- rhombohedral CdGa₄P₄Se (space group #160): ML-r²SCAN Fröhlich polaron coupling constant for holes 0.37
- CaY2Si9S16 (space group I41/a): ML-r²SCAN Fröhlich polaron coupling constant for holes 3.10
- Rb2O2H2TeBr4 (space group Cmc21): ML-r²SCAN Fröhlich polaron coupling constant for holes 7.6
- Ca2ZrO4 (space group Cmmm): ML-r²SCAN Fröhlich polaron coupling constant for holes 4.1
- LiMgBr3 (space group R-3): ML-r²SCAN Fröhlich polaron coupling constant for holes 5.5
- rhombohedral Au₃BiSe₃ (space group #161): ML-r²SCAN Fröhlich polaron coupling constant for holes 0.50
- triclinic Pd(O₂)F₂ (space group #2): ML-r²SCAN+rVV10 and r²SCAN Fröhlich polaron coupling constant for holes 2.14
- tetragonal Ag₂InAlSe₄ (space group #82): ML-r²SCAN+rVV10 and r²SCAN Fröhlich polaron coupling constant for holes 0.71